Machine-learning estimates, not calculations

Crystal; Case; Method; Binding energy (Fermi level in the middle of the gap, > 0 is attractive) [eV]
anatase (titanium dioxide); Sb-Sc pair (Sb_Ti–Sc_Ti); estimated HSE; 0.08